Machine-learning estimates, not calculations

Compound & Space group & System & Theory & Result \\
\hline
HfZrO4 & Pc & Mg on Zr's site next to interstitial H, an ordered alloy & ML-estimated HSE06 & charge-neutral pair binding energy 4.73 eV \\
zinc-blende GaSb & - & interstitial H atom paired with a single Ti atom replacing Ga at nearest-neighbour distance & ML-HSE06 & binding energy for E_F pinned at mid-gap 0.54 eV \\
germanium & - & Te_Ge-Li_i complex & ML-estimated HSE06 & defect-pair binding energy for Te_Ge(+2) + Li_i(+1) → Te_Ge–Li_i(+3) -0.56 eV \\
4H-SiC & - & complex of As substituting for Si and Ba on the C site & ML-predicted HSE06 & stabilization energy of the pair in As_Si(+1) + Ba_C(-1) → As_Si–Ba_C(0) 1.39 eV \\
wurtzite AlN & - & B_Al-Nb_Al complex & ML-estimated HSE06 & binding energy with the Fermi level at the valence band's top -0.24 eV \\
wurtzite GaN & P63mc & Cd on Ga's site next to W on Ga's site & ML-HSE06 & binding energy of the 0 complex 0.64 eV \\
B4 ZnO & - & F_O-Li_i complex & ML-predicted HSE06 & binding energy with pair and constituents neutral -0.54 eV \\
crystalline InGaZnO4, with Ga and Zn ordered in rows & - & As occupying one Ga site in the first coordination shell of the Be-on-In substitution & surrogate HSE06 & pair binding energy at total charge +1 0.77 eV \\
cubic BN & - & Fe_B substitutional defect next to Y occupying one B site & ML-HSE06 & fixed-charge binding energy (q = +2) 0.61 eV \\
β-Ga2O3 & - & single Ga interstitial as a nearest neighbour of Ti at a site normally held by Ga & ML-predicted HSE06 & energy lowering upon pairing, Ti_Ga(0) + Ga_i(+1) → Ti_Ga–Ga_i(+1) 0.29 eV \\
rutile SnO2 & - & Fe on Sn's site next to Fe on Sn's site & estimated HSE06 & binding energy (positive if they attract) (Fe_Sn(0) + Fe_Sn(+1) → Fe_Sn–Fe_Sn(+1)) 0.34 eV \\
monoclinic ZrO2 & P21/c & nearest-neighbor pair of rhenium in place of one zirconium atom and magnesium in place of one zirconium atom & ML-estimated HSE06 & defect-pair binding energy for Mg_Zr(0) + Re_Zr(+3) → Mg_Zr–Re_Zr(+3) 0.3 eV \\
monoclinic HfO2 & P21/c & one Ca atom in place of a host Hf atom with a single Ca atom replacing Hf as its nearest neighbour & ML-predicted HSE06 & equilibrium binding energy at the host's own trapped hole's level 0.81 eV \\
alpha-quartz SiO2 & P3221 & complex of Se on the O site and a Zr_Si substitution & surrogate HSE06 & binding energy of the +1 complex 0.8 eV \\
zinc-blende GaAs & F-43m & complex of substitutional arsenic on the gallium sublattice and a beryllium atom occupying a gallium site & surrogate HSE06 & stabilization energy of the pair in As_Ga(+1) + Be_Ga(-1) → As_Ga–Be_Ga(0) 0.3 eV \\
rock-salt MgO & - & empty O lattice site next to the La-on-Mg substitution & ML-HSE06 & binding energy associated with La_Mg(+1) + v_O(0) → La_Mg–v_O(+1) 0.45 eV \\